Calculated results with some random noise added

{"compound": "monoclinic HfO2", "system": "In-on-Hf substitution paired with Sn occupying one Hf site at nearest-neighbour distance", "method": "approximate HSE06", "fixed-charge binding energy (q = -3) [eV]": -0.32}
{"compound": "β-Ga2O3", "space_group": "C2/m", "system": "single F atom replacing O directly beside a vacant Ga site", "method": "approximate HSE06", "remark": "the host may rearrange around v_Ga(-2); v_Ga can rearrange into a lower defect", "defect-pair binding energy for F_O(+1) + v_Ga(-2) → F_O–v_Ga(-1) [eV]": 1.94}
{"compound": "beta-Si3N4", "system": "Hf occupying one Si site adjacent to a vacant N site", "method": "approximate HSE06", "transition level above valence band (+3/+1) [eV]": 0.4}
{"compound": "cubic BN", "system": "complex of substitutional O on the N site and the S-on-N substitution at nearest-neighbour separation", "method": "approximate HSE06", "defect-pair binding energy for O_N(+1) + S_N(+1) → O_N–S_N(+2) [eV]": -0.73}
{"compound": "HfZrO4", "space_group": "Pc", "system": "Y on the Hf site beside Ta in place of one Hf atom, an ordered alloy", "method": "approximate HSE06", "0/-1 transition level relative to the CBM (downward) [eV]": 1.29}
{"compound": "wurtzite GaN", "space_group": "P63mc", "system": "substitutional As on the N site and one Ga atom in an interstitial position side by side", "method": "approximate HSE06", "charge-conserving binding energy for As_N(0) + Ga_i(+1) → As_N–Ga_i(+1) [eV]": 0.7}
{"compound": "CdTe", "space_group": "F-43m", "system": "Ti on interstitial sites, q = +1, zinc-blende, unpaired electrons: 3", "method": "approximate r2SCAN", "remark": "The search reached its limit of time before it had tried every likely hop, so a lower path is likelier than usual", "rate-limiting migration barrier (in all three dimensions) [eV]": 0.94}
{"compound": "diamond cubic Si", "space_group": "Fd-3m", "system": "Bi on Si's site next to interstitial Ni", "method": "approximate HSE06", "equilibrium binding energy at the conduction band's bottom [eV]": 0.04}